amorphous Al65Zr16Hf13Si6 oxide
functional: ML-r²SCAN+rVV10
remark: a learned potential made the glass
mass density: 4.57 g cm⁻³

GaHf3C2 (space group P63/mmc), (10-12) surface
functional: ML-r²SCAN+rVV10
work function: 3.63 eV

PdMo₂Se₆ (space group No. 14)
functional: ML-r²SCAN+rVV10
estimated bandgap energy: 0.58 eV

R3̄m PtCoO₂(011̄2) on top of P6₃/mmc Zr(0001)
functional: ML-r²SCAN+rVV10
remark: this method failed a lab check
W_sep: 4.63 J m⁻²

Rb₃LiOsO₄ (space group No. 15), Osᵢ center, defect formation energy minimized over growth conditions
functional: ML-r²SCAN with HSE06 band edges
remark: further charges may be stable
formation energy for E_F in the middle of the band gap: 4.21 eV

CsSc₄Zr₃N₈ (space group No. 166)
functional: ML-r2SCAN
plasma frequency: 3.20 eV

amorphous Si–As–Te (20 at.% Si, 26 at.% As and 54 at.% Te)
functional: ML-r²SCAN+rVV10
remark: a learned potential made the glass
mass density: 4.73 g cm⁻³

GaAs/ZnS₁₋ₓSeₓ (x = 0.625) heterojunction (substrate: Zn₀.₆₈₇₅Cd₀.₃₁₂₅S(001))
functional: ML-HSE06 with spin–orbit coupling
remark: this method failed a lab check
valence band offset (GaAs relative to ZnS₀.₃₇₅Se₀.₆₂₅): 1.18 eV

PdZn₂ (space group No. 140), (101) surface plane
functional: ML-r2SCAN
work function: 4.49 eV

Ca2HfTeS6 (space group I222)
functional: ML-HSE06
estimated bandgap energy: 2.05 eV

β-AlₓIn₁₋ₓGaO₃ (x = 0.5)/β-(AlₓIn₁₋ₓ)₂O₃ (x = 0.75) heterojunction (substrate: β-In₀.₅Ga₁.₅O₃(001))
functional: an ML model of a dielectric-dependent hybrid with spin–orbit coupling
remark: this method failed a lab check
conduction band offset (β-Al₁.₅In₀.₅O₃ relative to β-Al₀.₅In₀.₅GaO₃): 0.75 eV

Li₃Si₄Sn₃Se₁₂ (space group No. 35), (201) surface plane, from the bulk band edges
functional: ML-HSE06
ionisation energy: 5.56 eV

Ca₂VO₃(AsO₄) (space group No. 8)
functional: ML-HSE06
optical dielectric constant: 3.03

GaAs₁₋ₓSbₓ (x = 0.9375)/In₀.₁₈₇₅Ga₀.₈₁₂₅P₀.₆₈₇₅Sb₀.₃₁₂₅ heterojunction (substrate: InP(001))
functional: ML-HSE06 with spin–orbit coupling
remark: this method failed a lab check
conduction band offset (In₀.₁₈₇₅Ga₀.₈₁₂₅P₀.₆₈₇₅Sb₀.₃₁₂₅ relative to GaAs₀.₀₆₂₅Sb₀.₉₃₇₅): -0.22 eV

amorphous Fe oxynitride with 18% N
functional: ML-r²SCAN+rVV10
remark: a learned potential made the glass
energy of formation: -1.52 eV per atom

Ba₃FeRhO₆ (space group No. 167), single Ba ↔ Rh site swap, charge: 0
functional: ML-r²SCAN+U
formation energy of a close antisite pair: 4.56 eV